# Estimates from a network trained on simulations for known or invented materials

We ran ML-r2SCAN+rVV10 on La4Mg12Se3S12 [I-42m] and found that its E_form is -1.71 eV/atom. When Sm3Nb2O7F5 [C2] is calculated with ML-r2SCAN0 (remark: without LO-TO splitting), the ω_max(Γ) is 880 cm⁻¹. When the (01-13) face of Ti4Ge2C3 [P-3m1] is calculated with ML-r2SCAN, the vacuum work function is 4.02 eV. When Ba3Sr13Mg3Sb6As8 [Cmc21] is calculated with ML-r2SCAN+rVV10, the mh is 0.76 m_0.